These calculated values have been blurred a little, so none is exact

| compound | space group | system | theory | remark | result |
|---|---|---|---|---|---|
| wurtzite GaN | P63mc | Ca on Ga's site next to a vacancy of Ga | approximate HSE06 | the host may rearrange around Ca_Ga–v_Ga(-1); Ca_Ga–v_Ga can rearrange into a lower defect | -1/-3 level, VBM-referenced 2.33 eV |
| HfZrO4 | Pc | Ta_Hf substitutional defect and one N atom in place of a host O atom side by side, an ordered alloy | approximate HSE06 | - | thermodynamic charge transition level (+3/+2) from the valence band 1.96 eV |
| bulk hexagonal BN | - | single B vacancy immediately neighbouring N occupying one B site | approximate HSE06 | N_B–v_B(+2) may not be converged | +2/+1 ionization level above the VBM 0.69 eV |
| cubic Y2O3 | Ia-3 | one Al atom in place of a host Y atom next to Hf at a site normally held by Y | approximate HSE06 | - | +2/+1 level, VBM-referenced 0.48 eV |
| 4H-SiC | P63mc | Cl in place of one C atom | approximate HSE06 | - | transition level for 0/-1 relative to the VBM 2.95 eV |